Surrogate-model predictions for materials that may not exist (not calculations).

## RuCuAgGe2 [I-4m2]
ML-r²SCAN results
bare plasma frequency ωpl: 4.2 eV

## Pt3BaP [Imma, orthorhombic]
ML-r²SCAN results
bare plasma frequency ωpl: 3.3 eV

## ZrNi6In6 [Immm]
ML-r²SCAN results
bare plasma frequency ωpl: 3.2 eV

## BaScNiS3 [Cmcm]
ML-r²SCAN results
bare plasma frequency ωpl: 1.2 eV

## IrZn8TiTa6 [P4/mmm, tetragonal]
ML-r²SCAN results
bare plasma frequency ωpl: 3.9 eV

## PdIr2Ag8Fe [P2/m, monoclinic]
ML-r²SCAN results
bare plasma frequency ωpl: 4.4 eV

## SmBeAsV [R3m, rhombohedral]
ML-r²SCAN results
bare plasma frequency ωpl: 2.3 eV

## Al4TiC4 [P-3m1, trigonal]
ML-r²SCAN results
bare plasma frequency ωpl: 1.8 eV

## ZrMg4LaCa6 [Cmmm, orthorhombic]
ML-r²SCAN results
bare plasma frequency ωpl: 2.3 eV

## ZnCuGaFe [P4mm, tetragonal]
ML-r²SCAN results
bare plasma frequency ωpl: 5.0 eV

## Zr6B2CS3 [C2/m, monoclinic]
ML-r2SCAN, from the Fermi surface results
average unscreened plasma frequency: 3.6 eV

## Hf2NbFe [Amm2]
ML-r²SCAN results
bare plasma frequency ωpl: 3.0 eV